| compound | space group | system | method | remark | result |
|---|---|---|---|---|---|
| glassy Sb-Te-La (32 at.% Te and 27 at.% La, balance Sb) | - | - | ML-r2SCAN with HSE06's shift | a learned potential made the glass; this method failed a lab check | predicted Tauc gap energy E$_{T}$ 1.11 eV |
| BaSr$_{5}$Au$_{6}$ (100) | Cmmm | - | ML-DFT-r2SCAN | - | work function Φ 2.71 eV |
| Au(001) bonded to ZnF$_{2}$(100) | - | - | ML-r2SCAN+rVV10 with HSE06 band edges | - | n-SBH 1.15 eV |
| Mo3Ti on amorphous ZrO2 | - | - | ML-DFT-r2SCAN | a learned potential made the glass | work of separation W$_{sep}$ without relaxation 3.31 J m⁻² |
| 1L-MoTe$_{2}$ supported on Ag(110) | - | - | ML-r2SCAN+rVV10 | - | ideal work of separation (unrelaxed) 0.80 J m⁻² |
| Cr2TiO5 | C2/c | - | ML-DFT-HSE06 | - | electronic dielectric constant 5.54 |
| Ge2ZnSnSe4 | P-6m2 | at 300 K | ML-DFT-r2SCAN | - | isotopically pure κ$_{ph}$ 1.31 W m-1 K-1 |
| La$_{9}$Mg$_{4}$NiAg (010) | P1 | - | an ML model of the study of adsorption in HSE06+D4 (starting from r2SCAN's structures) | - | E$_{ads}$ of CO (HSE06+D4) -2.79 eV |
| glassy indium tungsten zinc tin oxide (W/(In+W+Zn+Sn) = 0.17, Zn/(In+W+Zn+Sn) = 0.14, Sn/(In+W+Zn+Sn) = 0.05) | - | - | ML-r2SCAN+rVV10 | a learned potential made the glass | formation energy -1.87 eV per atom |
| V3FeRu | C2/m | - | ML-DFT-r2SCAN | - | plasma energy 3.35 eV |
| Zr$_{2}$Te$_{3}$O$_{10}$ bilayer | - | - | ML-r2SCAN+rVV10 | this method failed a lab check | interlayer separation energy 0.473 J m⁻² |
| Hf2Ti2TcMoN8 | Cmcm | neutral Ti vacancy, Ti-rich | ML-DFT-r2SCAN | - | formation energy E$_{f}$ 5.75 eV |